According to an ML model of a dielectric-dependent hybrid+SOC, Sr0.5Ca0.5TiO3/KTaO3 on YAl0.25Lu0.75O3(001) (remark: this method failed a lab check) has a hole barrier from the first layer into the second of 0.33 eV.

At the ML-r²SCAN+U level, CaFeO$_{2}$Cl (C2/m) (evaluated at temperature T = 300 K) shows an isotopically pure lattice thermal conductivity of 5.2 W/(m K).

At the ML-r²SCAN level, a (001)-oriented surface of V$_{2}$RuPt (C2/m) shows a work function of 4.67 eV.

At the ML-r²SCAN+U level, Ti$_{2}$I$_{2}$BrCl (P4/mbm) shows a mean electron effective mass of 3.0 m_e.

At the ML-r²SCAN+rVV10 level, non-crystalline In$_{2}$O$_{3}$-Nb$_{2}$O$_{5}$-ZnO (molar ratio 57.1:21.4:21.4) (remark: a learned potential made the glass) shows a Young's modulus of 100 GPa.

At the ML-r²SCAN level, CaCo$_{4}$B$_{4}$ (P4$_{2}$/n) shows a phonon-limited resistivity at 300 K of 56 μΩ cm.

According to ML-r²SCAN+D3, non-crystalline As$_{32}$Ge$_{31}$Se$_{25}$Si$_{12}$ (remark: a learned potential made the glass) has a formation energy of -0.04 eV/atom.

According to ML-r²SCAN, a (10$\bar{1}$)-oriented surface of HfTi$_{2}$C$_{3}$ (C2/m) has a surface energy of 1.78 J/m2.

According to ML-r²SCAN, CaNi$_{3}$Cu$_{2}$ (P6/mmm) has a shear modulus of 61 GPa.

At the ML-r²SCAN level, the (110) surface of As3N5 (Pnnm) shows an ionization energy of 5.89 eV.

At the ML model of a dielectric-dependent hybrid+SOC level, the junction between β-Ga$_{2}$O$_{3}$ and β-AlGaO$_{3}$, pseudomorphic on β-In$_{0.25}$Ga$_{1.75}$O$_{3}$(010) (remark: this method failed a lab check) shows an electron barrier from the first layer into the second of 1.02 eV.

At the ML-r²SCAN+rVV10 level, the Sc(10$\bar{1}$0)/1L antimonene junction shows a unrelaxed work of separation of 5.47 J/m².

According to ML-r²SCAN+rVV10, non-crystalline P$_{41}$Ge$_{40}$Ga$_{10}$Te$_{9}$ (remark: a learned potential made the glass) has a density of 4.37 g/cm³.

At the ML-HSE level, RbBr (rubidium bromide) (Fm$\bar{3}$m) shows an estimated band gap of 5.52 eV.

At the ML-r²SCAN level, non-crystalline Nb$_{2}$O$_{5}$-La$_{2}$O$_{3}$-SiO$_{2}$ (molar ratio 47.5:22:30.5) (remark: a learned potential made the glass) shows a static dielectric constant of 18.5.

According to ML-r²SCAN+rVV10 with HSE06 band edges, an O interstitial in MgAl(PO$_{4}$)F$_{2}$ (Pna2$_{1}$) (defect formation energy minimized over growth conditions) (remark: further charges may be stable) has a formation energy with Fermi level in mid gap of 3.55 eV.

According to ML-r²SCAN+rVV10, YAg$_{2}$SbSe$_{4}$ (P2/m) (evaluated at temperature T = 300 K) has an isotopically pure lattice thermal conductivity of 0.74 W/(m K).

According to ML-r²SCAN, Ga$_{2}$AsSb(001) contacted by NbPt$_{2}$ has an interface energy of 0.80 J/m².

According to ML-r²SCAN+rVV10 with HSE06 band edges, a film of ErAs(100) on Ca$_{3}$Ti$_{2}$O$_{7}$(100) (remark: this method failed a lab check; 4f levels left out) has an electron barrier of 0.49 eV.

According to an ML model of a dielectric-dependent hybrid+SOC, the junction between SrZr$_{0.25}$Ge$_{0.75}$O$_{3}$ and KTaO$_{3}$, pseudomorphic on YGaO$_{3}$(001) (remark: this method failed a lab check) has an electron barrier from the first layer into the second of -1.24 eV.

According to ML-r²SCAN, Ho3ZrSeO5 (R-3) has an electronic permittivity of 6.79.

At the ML-HSE level, RbBa$_{6}$LaIr$_{3}$Te$_{3}$ (R3) shows an estimated band gap of 0.03 eV.

According to ML-r²SCAN+rVV10, Fr$_{2}$LiAmCl$_{6}$ (Fm$\bar{3}$m) has a hole mass of 7.4 m_e.

According to ML-r²SCAN+rVV10 with HSE06 band edges, the Rb vacancy in Rb$_{2}$MoSe$_{4}$ (Pnma) (defect formation energy minimized over growth conditions) (remark: further charges may be stable) has a formation energy with Fermi level in mid gap of 0.71 eV.